A fitted model's guesses for known or invented materials (not first-principles results):

| Formula | Theory | Remark | Schottky barrier to the conduction band [eV] |
|---|---|---|---|
| monolayer InSe on Mo(100) | ML-r2SCAN+rVV10 with HSE06 band edges | this method failed a lab check | 1.05 |
| ZrS2 monolayer contacted by V(110) | ML-r2SCAN+rVV10 with HSE06 band edges | this method failed a lab check | 0.66 |
| GaTe monolayer contacted by Cd(10-10) | ML-r2SCAN+rVV10 with HSE06 band edges | this method failed a lab check | 0.53 |
| monolayer MoSSe (S side down) on VN(100) | ML-r2SCAN+rVV10 with HSE06 band edges | this method failed a lab check | 0.20 |
| WSe2 monolayer contacted by VSe2 | ML-r2SCAN+rVV10 with HSE06 band edges | this method failed a lab check | 1.56 |
| monolayer WSSe (S side down) on RhTe2 | ML-r2SCAN+rVV10 with HSE06 band edges | this method failed a lab check | 0.88 |
| ZrNCl monolayer contacted by TaS2 | ML-r2SCAN+rVV10 with HSE06 band edges | this method failed a lab check | 1.51 |
| WSi2N4 monolayer contacted by Sb(0001) | ML-r2SCAN+rVV10 with HSE06 band edges | this method failed a lab check | 1.22 |
| WSSe monolayer (S side down) contacted by Fe(100) | ML-r2SCAN+rVV10 with HSE06 band edges | this method failed a lab check | 0.44 |
| monolayer PbI2 on Ru(11-20) | ML-r2SCAN+rVV10 with HSE06 band edges | this method failed a lab check | 0.65 |
| monolayer GaSe on Ag(100) | ML-r2SCAN+rVV10 with HSE06 band edges | this method failed a lab check | 0.60 |
| monolayer SnS2 on Rh(100) | ML-r2SCAN+rVV10 with HSE06 band edges | this method failed a lab check | 0.68 |
| ZrS3 monolayer contacted by CoSi2(111) | ML-r2SCAN+rVV10 with HSE06 band edges | this method failed a lab check | 0.39 |
| PdS2 monolayer contacted by Bi(01-12) | ML-r2SCAN+rVV10 with HSE06 band edges | this method failed a lab check | 0.46 |
| h-BN monolayer contacted by TiSe2 | ML-r2SCAN+rVV10 with HSE06 band edges | this method failed a lab check | 3.99 |
| BiOCl monolayer contacted by TiN(110) | ML-r2SCAN+rVV10 with HSE06 band edges | this method failed a lab check | -0.41 |
| PbI2 monolayer contacted by Nb(100) | ML-r2SCAN+rVV10 with HSE06 band edges | this method failed a lab check | 1.14 |
| monolayer BiOI on Cu3Au(111) | ML-r2SCAN+rVV10 with HSE06 band edges | this method failed a lab check | -0.45 |
| monolayer arsenene on Pb(100) | ML-r2SCAN+rVV10 with HSE06 band edges | this method failed a lab check | 0.62 |
| WSi2N4 monolayer contacted by TiSe2 | ML-r2SCAN+rVV10 with HSE06 band edges | this method failed a lab check | 2.32 |
| Sb2Te3 monolayer contacted by Rh(100) | ML-r2SCAN+rVV10 with HSE06 band edges | this method failed a lab check | -0.12 |
| PdS2 monolayer contacted by Ti(10-11) | ML-r2SCAN+rVV10 with HSE06 band edges | this method failed a lab check | 1.32 |
| PdS2 monolayer contacted by Ta(110) | ML-r2SCAN+rVV10 with HSE06 band edges | this method failed a lab check | 1.31 |
| BiOBr monolayer contacted by Y(0001) | ML-r2SCAN+rVV10 with HSE06 band edges | this method failed a lab check | -0.71 |